In place of calculations or measurements, all entries below give a machine-learned model's estimate of what the named method would yield. Some random noise has been added.

System: the molybdenum(110)/V-terminated trivanadium silicide (001) (A15 structure) junction incorporating 0.83 ML of chlorine (remark: not checked against measurements); functional: ML-predicted r2SCAN meta-GGA; relaxed work of separation: 1.51 J/m2.
Modelling the iridium (fcc)/SiGe(110) heterointerface hosting substitutional arsenic (remark: an idealized interface) with ML-predicted r2SCAN meta-GGA, one finds that the dopant segregation energy (positive if the dopant prefers the semiconductor interior to every interface site) is -0.99 eV.
For reference, the ML-predicted HSE06 hybrid DFT binding energy (neutral defects, positive = bound) for Pd at an interstitial site next to a substitutional Hf impurity at the Ga site in wurtzite gallium(III) nitride is about 0.89 eV.
If ML-predicted r2SCAN meta-GGA is used for scandium at an interstitial site located at the germanium(110)/Ni3Ge boundary (remark: an idealized interface), the resulting segregation energy (best interface site versus semiconductor bulk, negative values favour pile-up) is -2.2 eV.
Property: relaxed work of adhesion; system: B-terminated vanadium diboride (0001) (aluminium diboride structure) coated with indium(101), with 1.0e15 atoms/cm² of oxygen at the boundary (remark: not checked against measurements); ML-predicted r2SCAN meta-GGA value: 1.0 J/m2.
[ML-predicted HSE06 hybrid DFT] The association energy (energy released on pairing) for neutral defects for a Cl–Hf defect pair (Clᵢ–Hf_Si) in Si-I is 2.43 eV.
